SnBr2 (space group Pnma) by ML-r2SCAN and r2SCAN+rVV10 → static permittivity 36
HfV on amorphous HfSiO4 by ML-r2SCAN (remark: a learned potential made the glass) → unrelaxed work of separation 2.9 J/m²
NiSb/N-terminated diamond(001) stack by ML-r2SCAN with HSE06 band edges (remark: this method failed a lab check) → electron barrier 3.2 eV
trigonal MgMnPtO6 (space group #163) by ML-r2SCAN → plasma frequency 1.3 eV
orthorhombic LaMg2NbN4 (space group #31), substitutional titanium on the niobium site (Ti_Nb), at the chemical potential limit most favorable to the defect by ML-r2SCAN with HSE06 band edges (remark: further charges may be stable) → formation energy with Fermi level in mid gap 0.5 eV
Ba0.8Pb0.14Zr0.06O1.06 glass by ML-r2SCAN (remark: a learned potential made the glass) → static dielectric constant 17
amorphous Si47Y37Al16 oxide by ML-HSE06 (remark: a learned potential made the glass) → estimated gap with tail states 5.7 eV
Rb3In2Co4F36 (space group P-1) by ML-r2SCAN+U+rVV10 → estimated band gap 0.6 eV
amorphous Sr75Ti17Si8 oxide by an ML model of a learned potential → density 4.2 g/cm³
film of hexagonal GaN(10-10) on Gd2O3(110) by ML-r2SCAN+rVV10 with HSE06 band edges (remark: 4f levels left out) → valence offset (film less substrate) 1.2 eV
zinc silicon lanthanum barium oxynitride glass (Si/(Zn+Si+La+Ba) = 0.21, La/(Zn+Si+La+Ba) = 0.17, Ba/(Zn+Si+La+Ba) = 0.17, N/(N+O) = 0.46) by ML-r2SCAN (remark: a learned potential made the glass) → static dielectric constant 16
YCu5(0001)/rhombohedral GeTe(11-20) interface by ML-r2SCAN+rVV10 with HSE06 band edges (remark: this method failed a lab check) → electron barrier 0.5 eV
tetragonal ScPt6Co (space group #123) by ML-r2SCAN → plasma frequency 4.5 eV
amorphous Mg38Si36Sc26 oxynitride with 20% N by ML-HSE06 (remark: a learned potential made the glass) → estimated gap with tail states 4.3 eV
monoclinic Sr4In8SiBi2O21 (space group #4) by ML-HSE06 → estimated band gap 3.5 eV
amorphous Fe57Co27Zr12Al4 by ML-r2SCAN (remark: a learned potential made the glass) → formation energy 0.0 eV/atom